ML-DFT (r2SCAN) gives Nb6Rh7 (R-3m, No. 166) a universal anisotropy index of 0.31.
ML-DFT (r2SCAN) gives LaInNi10 (Pmmm) a resistivity times mean free path along worst axis of 16.1 ×10⁻¹⁶ Ω m².
ML-DFT (r2SCAN) gives Ag3Zn2In (P-3m1) a volume of 16.9 Å³/atom.
ML-DFT (r2SCAN) predicts that SrGaGe (P3m1, No. 156) has a cohesive energy of 3.47 eV/atom.
ML-r2SCAN+D4 gives Cd(BrH3)O2 (Cm, No. 8) a density of 3.93 g/cm³.
ML-r2SCAN+U predicts that Fe3B9O16 (P-4m2, No. 115) has a density of 3.72 g/cm³.
ML-DFT (r2SCAN) gives Ge2ReRh (P4/mmm, No. 123) a volume of 14.4 Å³/atom.
ML-r2SCAN+rVV10 predicts that Zn5P2O2 (Ima2, No. 46) has a Debye temperature of the mean phonon frequency of 446 K.
ML-DFT (r2SCAN) gives HfAg7Si2 (I4/mmm, No. 139) an interband ε2 (2 eV) of 19.3.
ML-r2SCAN+rVV10 and r2SCAN predicts that In7Te10 (R32, No. 155) has a size of hydrostatic d of 0.30 pC/N.
ML-DFT (r2SCAN) gives Hf5Zr35In8As24 (P6_3/mcm, No. 193) a reflectance (550 nm) of 49.9 %.
ML-DFT (r2SCAN) predicts that BaCa2LaCu (P4/mmm, No. 123) has a lowest plasma frequency of 2.16 eV.
ML-DFT (r2SCAN) gives Ag2GaBO4 (P-3m1, No. 164) (temperature: 300 K) a frequency below which heat is carried (90%) of 262 cm-1.
ML-DFT (r2SCAN) predicts that NbMnS (Cmc2_1, No. 36) has a lead of parallel spins over the best other order of -34 meV per magnetic atom.
ML-DFT (r2SCAN) gives Ga14IrZn (Cmmm, No. 65) a highest plasma frequency of 7.11 eV.
ML-r2SCAN with HSE06's shift gives amorphous Si50B32Al18 oxide (remark: a learned potential made the glass; this method failed a lab check) a refractive index at 633 nm of 1.478.